Estimated by a model fitted to DFT

At the surrogate HSE06 level, the (Re_Al–Sn_Al) defect complex in AlN (remark: shallow levels aren't counted) shows a (2+/+) double donor level below the conduction band of 2.84 eV.

At the estimated HSE06 level, Nb on Ge's site next to interstitial Li in alpha-quartz GeO2 (P3121) (remark: shallow levels aren't counted) shows a (2+/+) double donor level below the conduction band of 1.7 eV.

According to ML-predicted HSE06, the (S_O–Sn_Si) defect complex in Si2N2O (Cmc21) (remark: shallow levels aren't counted) has a (3+/2+) triple donor level below the conduction band of 6.16 eV.

According to ML-HSE06, the (F_i–Li_i) defect complex in baddeleyite-type HfO2 (remark: shallow levels aren't counted) has a (+/0) donor level below the conduction band of 4.65 eV.

According to ML-predicted HSE06, the (Sb_Sc–Si_Sc) defect complex in cubic Sc2O3 (remark: shallow levels aren't counted) has a (−/3−) transition level below the conduction band of 0.44 eV.

According to ML-estimated HSE06, the (Ge_Zr–Ni_i) defect complex in monoclinic ZrO2 (P21/c) (remark: shallow levels aren't counted) has a (0/2−) transition level below the conduction band of 1.4 eV.

According to surrogate HSE06, a vacancy of Mo next to interstitial Li in 2H-MoS2 (P63/mmc) (remark: shallow levels aren't counted) has a (−/2−) double acceptor level below the conduction band of 0.62 eV.

At the ML-estimated HSE06 level, the (N_O–Sb_Zr) defect complex in ZrSiO4 (I41/amd) (remark: shallow levels aren't counted) shows a (5+/3+) transition level below the conduction band of 5.76 eV.

According to ML-predicted HSE06, interstitial Co next to interstitial Co in diamond cubic Si (Fd-3m) (remark: shallow levels aren't counted) has a (2+/+) double donor level below the conduction band of 0.5 eV.

At the ML-HSE06 level, the (Cl_C–S_C) defect complex in 4H-SiC (remark: shallow levels aren't counted) shows a (5+/4+) transition level below the conduction band of 2.12 eV.

At the ML-HSE06 level, the (S_P–Sb_Ga) defect complex in GaP (remark: shallow levels aren't counted) shows a (3+/+) transition level below the conduction band of 1.79 eV.

At the estimated HSE06 level, the (La_Ti–Si_Ti) defect complex in anatase TiO2 (remark: shallow levels aren't counted) shows a (2+/+) double donor level below the conduction band of 2.97 eV.

At the ML-predicted HSE06 level, the (As_Ga–Cr_i) defect complex in GaN (remark: shallow levels aren't counted) shows a (3+/2+) triple donor level below the conduction band of 2.03 eV.

According to surrogate HSE06, the (Ag_Si–V_N) defect complex in β-Si3N4 (remark: shallow levels aren't counted) has a (3−/4−) transition level below the conduction band of 0.72 eV.

At the ML-predicted HSE06 level, the (N_B–W_B) defect complex in h-BN (P63/mmc) (remark: shallow levels aren't counted) shows a (−/2−) double acceptor level below the conduction band of 0.14 eV.

According to ML-HSE06, the (Ga_C–H_i) defect complex in C (Fd-3m) (remark: shallow levels aren't counted) has a (−/2−) double acceptor level below the conduction band of 0.36 eV.

According to estimated HSE06, Al on Mg's site next to Cl on O's site in MgO (Fm-3m) (remark: shallow levels aren't counted) has a (2+/+) double donor level below the conduction band of 0.39 eV.

At the ML-predicted HSE06 level, the (H_i–Li_i) defect complex in ZrHfO4 (Pc) (long-range-ordered alloy) (remark: shallow levels aren't counted) shows a (2+/0) transition level below the conduction band of 1.82 eV.

At the ML-predicted HSE06 level, the (Mg_Al–Na_Al) defect complex in sapphire (Al2O3) (remark: shallow levels aren't counted) shows a (2−/3−) triple acceptor level below the conduction band of 5.74 eV.

At the ML-estimated HSE06 level, the (Sc_Cd–V_Cd) defect complex in CdTe (remark: shallow levels aren't counted) shows a (+/−) transition level below the conduction band of 1.18 eV.

According to estimated HSE06, the (P_Si–Zn_Si) defect complex in low quartz (SiO2) (remark: shallow levels aren't counted) has a (+/0) donor level below the conduction band of 6.92 eV.

According to ML-estimated HSE06, the (Fe_Zn–Se_O) defect complex in ZnO (remark: shallow levels aren't counted) has a (+/0) donor level below the conduction band of 0.69 eV.

At the ML-predicted HSE06 level, Mn on Ga's site next to interstitial F in zinc-blende GaAs (F-43m) (remark: shallow levels aren't counted) shows a (−/2−) double acceptor level below the conduction band of 0.45 eV.

According to estimated HSE06, the (Ga_Hf–Mg_Hf) defect complex in HfSiO4 (I41/amd) (remark: shallow levels aren't counted) has a (+/0) donor level below the conduction band of 6.99 eV.